Machine-learning estimates, not calculations

{"formula": "HfO2", "sg": "Pca21", "case": "complex of a lutetium atom occupying a hafnium site and a selenium atom occupying an oxygen site", "xc": "estimated HSE06", "remark": "shallow levels aren't counted", "+1/-1 thermodynamic level (from VBM) [eV]": 2.02}
{"formula": "4H-SiC", "sg": "P63mc", "case": "B_Si-Ga_C pair", "xc": "surrogate HSE06", "remark": "shallow levels aren't counted", "ε(+2/+1) − E_V [eV]": 0.06}